Approximate values from a learned model for known or invented materials (not simulated directly)

We ran ML-r2SCAN+rVV10 on Na2Sc2PaSe6 (space group C2/m, #12) (T/K = 300) and found that its lattice thermal conductivity κ_pure of isotopically pure material is 2.36 W m⁻¹ K⁻¹. When the (110) surface of LiAl3As2Te2 (space group P-4m2, #115) is calculated with ML-r2SCAN+rVV10, the IP is 5.55 eV. When Cd8Co4PtAu (space group P-6m2) is calculated with ML-DFT (r2SCAN), the shear elastic modulus is 30.6 GPa. We ran ML-DFT (r2SCAN) on Ag2Nb3TeSe6 (space group Amm2) and found that its shear elastic modulus is 22.0 GPa. We ran ML-r2SCAN+rVV10 on TlTbSe2 (space group R-3m) (remark: without LO-TO splitting) and found that its ω_max(Γ) is 170 cm^-1. We ran ML-DFT (r2SCAN) on LaScCu2Sn2 (space group P-3m1, #164) and found that its shear elastic modulus is 51 GPa. We ran ML-r2SCAN with HSE06 band edges on a V_O center in C9H12BrN3O4S (space group P-1, #2) (remark: further charges may be stable) and found that its transition level ε(+1/0) measured from the VBM is 0.30 eV. When BaCa2O3 (space group Immm, #71) is calculated with ML-DFT (r2SCAN), the bulk modulus B is 94 GPa. We ran ML-DFT (r2SCAN) on the (113) surface of Ba4SbP (space group P4/mmm, #123) and found that its energy of hydrogen adsorption with the regularized-restored SCAN (r²SCAN) functional is -0.76 eV. We ran ML-DFT (r2SCAN) on BaInZr17 (space group R3m) and found that its estimated VBM–CBM gap is 0.00 eV. When a TiTe2(0001)/Tb2O2Te(102) Schottky contact is calculated with ML-r2SCAN+rVV10 with HSE06 band edges (remark: this method failed a lab check; 4f levels left out), the ΦBn is 1.67 eV. We ran ML-DFT (r2SCAN) on Au4SiP8 (space group I41/a) and found that its bulk modulus B is 92 GPa. When Mg at infinite dilution in β-Co is calculated with ML-DFT (r2SCAN), the ΔH_sol (elemental solute reference) is 0.68 eV. When the (011) surface of Lu5MgMn2Fe6Re (space group Immm, #71) is calculated with ML-DFT (r2SCAN), the work function is 3.19 eV. When the LaPb3(100)/trigonal Si3N4(10-10) interface is calculated with ML-r2SCAN+rVV10 (remark: this method failed a lab check), the work of separation is 2.28 J/m^2. We ran ML-HSE06 + SOC on the interface of AlxGa1−xAs (x = 0.75) with AlxGa1−xAs (x = 0.25), strained to GaAs (110) (remark: this method failed a lab check) and found that its valence band offset of the first layer with respect to the second layer is -0.29 eV. We ran ML-r2SCAN+rVV10 on C11H18N2Sn (space group P-1, #2) and found that its hole effective mass mp* is 5.5 m₀. We ran ML-DFT (r2SCAN) on Th (space group P6_3/mmc, #194) and found that its plasma frequency ωp is 6.07 eV. We ran ML-r2SCAN+rVV10 on a V_Sb⁰ center in BiCu2SbS4 (space group P2_1/c, #14) (Sb-rich limit) and found that its formation enthalpy is 2.02 eV. When LaCeH2Cl4 (space group P-6m2, #187) is calculated with ML-r2SCAN+rVV10, the E_form is -2.15 eV atom⁻¹. We ran ML-r2SCAN+rVV10 on GeAs4Se8 (space group F-43m, #216) (remark: without LO-TO splitting) and found that its ω_max(Γ) is 275 cm^-1. When the (001) surface of EuBiOS2 (space group P4/nmm) (from the bulk band edges) is calculated with ML-hybrid DFT (HSE06), the IP is 5.53 eV. When Fe3(SeO3)4F (space group P6_3, #173) (T/K = 300) is calculated with ML-DFT (r2SCAN), the lattice thermal conductivity κ_pure of isotopically pure material is 2.22 W m⁻¹ K⁻¹. We ran ML-r2SCAN+U on K3Dy4AgCu24O32 (space group Im-3) (remark: 4f levels left out) and found that its estimated VBM–CBM gap is 0.82 eV. When Na3AgO2(112) covered by ScNbO4(110) is calculated with ML-r2SCAN+rVV10 with HSE06 band edges, the valence band offset of the film with respect to the substrate is -2.56 eV. We ran ML-DFT (r2SCAN) on the Co(Mg) alloy at 900 K and found that its grain boundary segregation free energy is -0.50 eV. We ran ML-r2SCAN+U+rVV10 on LiAlAgCl6 (space group R3, #146) and found that its E_form is -1.39 eV atom⁻¹. When the Nb–Mg exchange defect in Sr23MgNb4O32 (space group P-1, #2) (charge: 0) is calculated with ML-DFT (r2SCAN), the E_f (close antisite pair) is 0.82 eV. When hexagonal MoS2(0001) covered by LaAsTe(100) is calculated with ML-r2SCAN+rVV10 with HSE06 band edges, the valence band offset of the film with respect to the substrate is 1.15 eV. When NiRhIr2 (space group C2/m, #12) is calculated with ML-DFT (r2SCAN), the estimated VBM–CBM gap is 0.00 eV. When a VB2(10-12)/triclinic HfZrO4(001) [baddeleyite (001)] Schottky contact is calculated with ML-r2SCAN+rVV10 with HSE06 band edges (remark: this method failed a lab check), the ΦBn is 1.43 eV. We ran ML-hybrid DFT (HSE06) on the (0001) surface of Na6ZnS4 (space group P63mc) (from the bulk band edges) and found that its IP is 4.23 eV.